compound, symmetry, functional, remark, predicted band gap [eV]
intermetallic HfNi3Pd, P-1, ML-hybrid DFT (HSE06), -, 0.00
intermetallic Sn6MgPb8, Pa-3, ML-hybrid DFT (HSE06), -, 0.00
Nd3NiGaS7, R3, ML-hybrid DFT (HSE06), 4f levels left out, 2.79
Ba3Al2O5Te, P213, ML-hybrid DFT (HSE06), -, 3.40
BeAu2SiS4, I222, ML-hybrid DFT (HSE06), -, 2.06
BiMnP2Se6, R-3, ML-HSE06 with spin-orbit coupling, -, 1.42
Ag16Ge7ReTe8S16, Fmm2, ML-hybrid DFT (HSE06), -, 0.77
Bi3Mn2O6Cl, P-4m2, ML-hybrid DFT (HSE06), -, 2.12
calcium titanium molybdenum oxide CaTiMoO6, P312, ML-G0W0 with spin-orbit coupling, -, 4.19
tantalum niobium nitride Ta3NbN6, P63/mcm, ML-hybrid DFT (HSE06), -, 0.00
nickel bismuth molybdenum arsenide Ni9Bi4Mo3As12, Pmmn, ML-hybrid DFT (HSE06), -, 0.00
SrMg3GeN4, Cm, ML-DD-r2SCANH with spin-orbit coupling, -, 3.16